## triclinic Ta₂Si₃As₃Se₄ in P1
ML-HSE06 results
predicted band gap: 0.1 eV

## Al3Sr on amorphous Al2O3
ML-r2SCAN results
remark: a learned potential made the glass
work of separation with slabs frozen at the interface geometry: 1.6 J/m2

## monolayer SnO on TiTe2
ML-r2SCAN+rVV10 results
unrelaxed interfacial cleavage energy: 0.2 J/m2

## amorphous Nb2O5 on Si
ML-r2SCAN with hybrid band edges results
remark: a learned potential made the glass; this method failed a lab check
electron barrier height: 0.2 eV

## Li4InF7 in F-43m, interstitial Li
ML-HSE06 results
remark: further charges may be stable
(+/0) level relative to the valence band maximum: 6.8 eV

## Ti in Im-3m, dilute Sn solute
ML-r2SCAN results
solution energy relative to the elemental solute: -1.3 eV

## tetragonal La₂Ni₂Ag in P4/mbm, neutral V_La, μ_La at the La-rich limit
ML-r2SCAN results
defect formation enthalpy ΔH_f: 2.6 eV

## NiSi₂(110) contact to 1L-ZrNCl
ML-r2SCAN+rVV10 with HSE06 band edges results
remark: this method failed a lab check
Schottky barrier height for electrons: 0.3 eV

## monoclinic BaGeN₂ in P2₁/c
ML-r2SCAN results
remark: without LO-TO splitting
ω_max(Γ): 819 cm-1

## tellurium titanium aluminum oxide glass (Te₀.₇₇Ti₀.₁₁Al₀.₁₂O₁.₉₄)
ML-r2SCAN+rVV10 results
remark: a learned potential made the glass
E_form: -1.5 eV atom⁻¹

## β-silicon nitride-type Si₃N₄(101̄0)/Bi(0001) interface
ML-r2SCAN+rVV10 with HSE06 band edges results
Schottky barrier height for electrons: 3.5 eV

## monoclinic CaAlTaO₅ in C2/c, Kᵢ, optimal growth conditions for forming the defect
ML-r2SCAN with HSE06 band edges results
remark: further charges may be stable
defect formation energy at mid-gap: 2.2 eV

## Ho2PdSn6 in Cmmm
ML-r2SCAN results
enthalpy of formation: -0.5 eV atom⁻¹

## NP-LaPdSn
ML-r2SCAN results
enthalpy of formation: -1.0 eV atom⁻¹

## RuO2 on AlP(110)
ML-r2SCAN results
interfacial energy γ: -4.6 J/m2

## GaSb₀.₉₃₇₅As₀.₀₆₂₅/CdSe₀.₇₅S₀.₂₅ interface on a (001) ZnS₀.₂₅Te₀.₇₅ substrate
ML-HSE06 + SOC results
remark: this method failed a lab check
electron barrier from GaAs₀.₀₆₂₅Sb₀.₉₃₇₅ into CdS₀.₂₅Se₀.₇₅: -0.8 eV